Output of a DFT surrogate for possibly hypothetical materials (not first-principles results).

Calculations on the RhSi(110)–Cu(111) interface with ML-r2SCAN+rVV10 (remark: this method failed a lab check) yield a work of interfacial separation per unit area of 2.98 J/m2.
With ML-r2SCAN+rVV10, we obtain for the MgF2(101)–Na(110) interface (remark: this method failed a lab check) a work of interfacial separation per unit area of 0.39 J/m2.
Calculations on Au(001) on AlPO4(10−12) (berlinite structure) with ML-r2SCAN+rVV10 (remark: this method failed a lab check) yield a work of interfacial separation per unit area of 0.43 J/m2.
Calculations on the LiAlO2(100)–W(110) interface with ML-r2SCAN+rVV10 (remark: this method failed a lab check) yield a work of interfacial separation per unit area of 0.98 J/m2.
Calculations on the C49-type TiSi2(111)–Cu(001) interface with ML-r2SCAN+rVV10 (remark: this method failed a lab check) yield a work of interfacial separation per unit area of 2.85 J/m2.
With ML-r2SCAN+rVV10, we obtain for the HfGeO4(001)–Ga(010) interface (remark: this method failed a lab check) a work of interfacial separation per unit area of 0.75 J/m2.
Calculations on the Al-terminated Ti3AlC2(0001)–Nb(110) interface with ML-r2SCAN+rVV10 (remark: this method failed a lab check) yield a work of interfacial separation per unit area of 3.89 J/m2.
Calculations on the LiF(001)–Fe(110) interface with ML-r2SCAN+rVV10 (remark: this method failed a lab check) yield a work of interfacial separation per unit area of 0.40 J/m2.
With ML-r2SCAN+rVV10, we obtain for the TaSi2(10−11)–Re(0001) interface (remark: this method failed a lab check) a work of interfacial separation per unit area of 4.37 J/m2.
Calculations on W(110) on CaWO4(112) (scheelite structure) with ML-r2SCAN+rVV10 (remark: this method failed a lab check) yield a work of interfacial separation per unit area of 1.21 J/m2.
With ML-r2SCAN+rVV10, we obtain for the Sc2O3(110)–Pd(001) interface (remark: this method failed a lab check) a work of interfacial separation per unit area of 1.40 J/m2.
With ML-r2SCAN+rVV10, we obtain for the N-terminated ε-TaN-type TaN(11−21)–Y(0001) interface (remark: this method failed a lab check) a work of interfacial separation per unit area of 3.60 J/m2.
Calculations on CuAu(101) on MgAl2O4(001) (spinel structure) with ML-r2SCAN+rVV10 (remark: this method failed a lab check) yield a work of interfacial separation per unit area of 0.72 J/m2.
Calculations on the TiAl-terminated Ti3AlC(111)–CuPd(110) interface with ML-r2SCAN+rVV10 (remark: this method failed a lab check) yield a work of interfacial separation per unit area of 4.67 J/m2.
Calculations on the HfSi(111)–Re(0001) interface with ML-r2SCAN+rVV10 (remark: this method failed a lab check) yield a work of interfacial separation per unit area of 4.22 J/m2.
Calculations on the W2C(101)–Al3Sc(111) interface with ML-r2SCAN+rVV10 (remark: this method failed a lab check) yield a work of interfacial separation per unit area of 3.47 J/m2.